Output of a DFT surrogate for known or invented materials:

[ML-DFT (r2SCAN)] CaY2Si2S8 [Cc]: bulk modulus (K) = 42 GPa
[ML-DFT (r2SCAN)] Sc3Ni2Sn4 [C2/m]: bulk modulus (K) = 87 GPa
[ML-DFT (r2SCAN)] TiMnB [P-62m]: bulk modulus (K) = 192 GPa
[ML-DFT (r2SCAN)] ScV3In4Co16 [P-3]: bulk modulus (K) = 149 GPa